- Ba₃HgIn(011) surface in Pmc2₁, orthorhombic: ML-r2SCAN WF 2.34 eV
- Sc₃InO(110) surface in Pm-3m, cubic: ML-PBEsol WF 3.05 eV
- ScGa₅Cu₃(2-1-12) surface in P-31m, trigonal: ML-r2SCAN WF 4.28 eV
- Ca₄TiO₅(001) surface in C2/m, monoclinic: ML-r2SCAN WF 3.12 eV
- Nb₇V₁₂Ga₃Fe₂(011) surface in F222, orthorhombic: ML-r2SCAN WF 4.02 eV
- V4N5 in P63/mmc, (10-13) surface: ML-r2SCAN WF 4.48 eV
- Nb4AlC2P in P-6m2, (10-11) surface: ML-r2SCAN WF 3.90 eV
- La3Ga2Cu7Ag2 in Pm, (021) surface: ML-r2SCAN WF 3.39 eV
- KCoGa₅(010) surface in Cmcm, orthorhombic: ML-r2SCAN+rVV10 WF 2.84 eV
- NiGaSn(311) surface in F-43m, cubic: ML-r2SCAN WF 4.42 eV
- WRe₃Ir₂Al₄(100) surface in P4mm, tetragonal: ML-r2SCAN WF 4.56 eV
- CoAlSi(210) surface in F-43m, cubic: ML-r2SCAN WF 4.49 eV
- LaCeB₄C₂(012) surface in Pbam, orthorhombic: ML-r2SCAN WF 2.74 eV
- ScCoTe in Pnma, (012) surface: ML-r2SCAN+rVV10 WF 3.60 eV
- Ca₃Cu₂Ge₃(010) surface in Cmcm, orthorhombic: ML-PBEsol WF 2.93 eV
- YMg₃Pd₂(103) surface in Immm, orthorhombic: ML-r2SCAN WF 3.56 eV